Neural-network predictions (not calculations).

[ML-DFT (r2SCAN)] monoclinic VZn5Pt18Au4 in Pm, #6: states at Fermi level = 0.64 per eV per atom
[ML-HSE06 + SOC] InGaAs (In content 93.75%)/Al0.6875Ga0.3125As0.5Sb0.5 heterojunction on InP(110): estimated second layer's gap = 1.51 eV
[ML-hybrid DFT (HSE06)] trigonal CaPdWO6 in P-31c, #163, (0001)-oriented surface, from the bulk band edges: electron affinity = 3.10 eV
[ML-r2SCAN+rVV10] orthorhombic Tl(H2)(SeH) in Pmc21, #26: highest phonon frequency = 2929 cm-1
[ML-DFT (r2SCAN)] Hf2Ge2N in P-3m1: net magnetic moment = 0.000 μB per atom
[ML-DFT (r2SCAN)] tetragonal RbSr2Se2 in I4/mmm, #139: elastic constant (C66) = 18.9 GPa
[ML-DFT (r2SCAN)] cubic AcMg4Ga2 in F-43m, #216: Debye temperature = 262 K
[ML-DFT (r2SCAN)] orthorhombic Ca2Ga2O5 in Pbca, #61: elastic constant (C11) = 175 GPa
[ML-r2SCAN+U] monoclinic LiCoF4 in P21/c, #14, absolute temperature 300 K: heat capacity weighted anharmonic linewidth percent of frequency = 4.84
[ML-DFT (r2SCAN)] monoclinic CdGa2Se2S2 in C2, #5: strongest infrared line's intensity = 386 km/mol
[ML-DFT (r2SCAN)] orthorhombic Pr2Pt5Ag5 in Pmmm, #47: Young's modulus = 138 GPa
[ML-r2SCAN with HSE06 band edges] NiZn on AlN(000-1) (remark: this method failed a lab check): hole barrier = 2.46 eV
[ML-r2SCAN+rVV10 shifted to the HSE06 gap] tetragonal Rb2InCl4F in P4/mmm, #123: refractive index at 589 nm = 1.65
[ML-r2SCAN+rVV10] SrNb2O6(011) [P21/c] with a NiSi(001) [Pnma] overlayer: shortest distance across = 1.66 Å
[ML-r2SCAN+rVV10] monoclinic Ag6SeS2 in C2/m, #12: interband ε2 (2 eV) = 7.0
[ML-r2SCAN shifted to the HSE06 gap + SOC] rhombohedral Cs2RbNaF4 in R-3m, #166: refractive index at 589 nm (along c) = 1.48
[ML-DFT (r2SCAN)] tetragonal Sc2HfSn3 in P4/mmm, #123: permittivity at 633 nm (ε2) = 18.6
[ML-r2SCAN with HSE06 band edges] cubic Cd3HgS4 in P-43m, #215, cadmium antisite on the mercury site, under the most favorable growth conditions for the defect (remark: further charges may be stable): formation energy with Fermi level at valence band top (charge +2) = 0.70 eV
[ML-r2SCAN+U+rVV10] triclinic CuSr(OLi)4 in P-1, #2: lead of parallel spins over the best other order = -4 meV per magnetic atom
[ML-r2SCAN + SOC] monoclinic Al2Te5 in C2/c, #15: valence spin splitting = 0.00 meV
[ML-DFT (r2SCAN)] tetragonal ErPS4 in I41/acd, #142, absolute temperature 300 K: isochoric heat capacity = 1.61 MJ/(m³ K)
[ML-DFT (r2SCAN)] orthorhombic Ag6Rh2Sb in Immm, #71: lowest plasma frequency = 3.77 eV
[ML-DFT (r2SCAN)] rhombohedral Sc4VInCu2Ni6 in R-3m, #166: lowest plasma frequency = 2.28 eV
[ML-DFT (r2SCAN)] La3Ta2N6 in I4/mmm: vibrational free energy (200 K) = 40.5 meV/atom
[ML-r2SCAN+rVV10] Ca2AuPt in R3m: daylight through a 10 nm film = 38.7 %
[ML-r2SCAN+rVV10] tetragonal NaAcS2 in I41/amd, #141: electron density of states mass = 0.64 m_e
[ML-DFT (r2SCAN)] orthorhombic Pd2BiSi in Pmmn, #59: interband ε2 (1.5 eV) = 26.2
[ML-DFT (r2SCAN)] orthorhombic Na2HgTe2 in Ibam, #72: electron polaron mass = 0.48 m_e
[ML-DFT (r2SCAN)] tetragonal CaYTe4Pd2 in P4/mmm, #123: interband ε2 (3 eV) = 9.3
[ML-r2SCAN shifted to the HSE06 gap] B9MoC3N9 in Pnnm: estimated onset above band gap = 0.546 eV
[ML-DFT (r2SCAN)] trigonal Co9Al3B in P-3m1, #164: elastic constant (C11) = 318 GPa
[ML-DFT (r2SCAN)] monoclinic Ba3Ga2Zn2 in C2/m, #12: interband ε2 (1 eV) = 26.1